Machine-learning estimates, not calculations

* monoclinic HfO2 in P21/c, La on Hf's site next to interstitial vanadium (V, which isn't a vacancy): surrogate HSE06 binding energy (positive if they attract) (La_Hf(-1) + vanadium_i(+2) → La_Hf–vanadium_i(+1)) 0.77 eV
* α-alumina in R-3c, Sc-W pair (Sc_{Al}–W_{Al}): ML-estimated HSE06 (remark: shallow levels aren't counted) transition level above valence band (-1/-2) 7.21 eV